# Approximate values from a learned model for real and hypothetical materials (not simulated directly)

We ran ML-r2SCAN+rVV10 with HSE06 band edges on the 1L WSe2/ZrSiS interface (remark: this method failed a lab check) and found that its φ_Bn is 1.4 eV.
When monolayer BiOCl on Cd(0001) is calculated with ML-r2SCAN+rVV10 with HSE06 band edges (remark: this method failed a lab check), the φ_Bn is -0.4 eV.
We ran ML-r2SCAN+rVV10 with HSE06 band edges on monolayer MoS2 on Mg(0001) (remark: this method failed a lab check) and found that its φ_Bn is 0.4 eV.
When the 1L phosphorene/TiN(110) interface is calculated with ML-r2SCAN+rVV10 with HSE06 band edges (remark: this method failed a lab check), the φ_Bn is 0.4 eV.
When monolayer Sb2Te3 on Ag(100) is calculated with ML-r2SCAN+rVV10 with HSE06 band edges (remark: this method failed a lab check), the φ_Bn is -0.3 eV.
When the 1L SnS2/Cr(100) interface is calculated with ML-r2SCAN+rVV10 with HSE06 band edges (remark: this method failed a lab check), the φ_Bn is 0.8 eV.
When the 1L GeS/Rh(111) interface is calculated with ML-r2SCAN+rVV10 with HSE06 band edges (remark: this method failed a lab check), the φ_Bn is 0.9 eV.
We ran ML-r2SCAN+rVV10 with HSE06 band edges on the 1L MoSi2N4/Td-WTe2 interface (remark: this method failed a lab check) and found that its φ_Bn is 0.9 eV.
We ran ML-r2SCAN+rVV10 with HSE06 band edges on monolayer BiOBr on Cu(111) (remark: this method failed a lab check) and found that its φ_Bn is -0.4 eV.
We ran ML-r2SCAN+rVV10 with HSE06 band edges on the 1L SnSe/Pd(100) interface (remark: this method failed a lab check) and found that its φ_Bn is 0.6 eV.
When monolayer BiOCl on Ir(110) is calculated with ML-r2SCAN+rVV10 with HSE06 band edges (remark: this method failed a lab check), the φ_Bn is -0.2 eV.
We ran ML-r2SCAN+rVV10 with HSE06 band edges on the 1L WSSe (Se side down)/Pd(110) interface (remark: this method failed a lab check) and found that its φ_Bn is 1.2 eV.
When the 1L SnSe/Cu(100) interface is calculated with ML-r2SCAN+rVV10 with HSE06 band edges (remark: this method failed a lab check), the φ_Bn is 0.6 eV.
When the 1L GeSe/Pd(111) interface is calculated with ML-r2SCAN+rVV10 with HSE06 band edges (remark: this method failed a lab check), the φ_Bn is 0.9 eV.
When monolayer PtTe2 on Ni(110) is calculated with ML-r2SCAN+rVV10 with HSE06 band edges (remark: this method failed a lab check), the φ_Bn is 1.0 eV.
We ran ML-r2SCAN+rVV10 with HSE06 band edges on the 1L InSe/In(101) interface (remark: this method failed a lab check) and found that its φ_Bn is 0.1 eV.
We ran ML-r2SCAN+rVV10 with HSE06 band edges on the 1L GeSe/Co(0001) interface (remark: this method failed a lab check) and found that its φ_Bn is 1.0 eV.
When monolayer phosphorene on As(0001) is calculated with ML-r2SCAN+rVV10 with HSE06 band edges (remark: this method failed a lab check), the φ_Bn is 0.6 eV.
When monolayer WSe2 on In(001) is calculated with ML-r2SCAN+rVV10 with HSE06 band edges (remark: this method failed a lab check), the φ_Bn is 0.7 eV.
We ran ML-r2SCAN+rVV10 with HSE06 band edges on the 1L ZrS2/Mo(100) interface (remark: this method failed a lab check) and found that its φ_Bn is 0.6 eV.
We ran ML-r2SCAN+rVV10 with HSE06 band edges on the 1L WSe2/HfSiS interface (remark: this method failed a lab check) and found that its φ_Bn is 1.3 eV.
We ran ML-r2SCAN+rVV10 with HSE06 band edges on the 1L phosphorene/PdBi2 interface (remark: this method failed a lab check) and found that its φ_Bn is 0.3 eV.
When the 1L ZrNCl/VN(100) interface is calculated with ML-r2SCAN+rVV10 with HSE06 band edges (remark: this method failed a lab check), the φ_Bn is 0.1 eV.
When monolayer h-BN on TiSe2 is calculated with ML-r2SCAN+rVV10 with HSE06 band edges (remark: this method failed a lab check), the φ_Bn is 4.0 eV.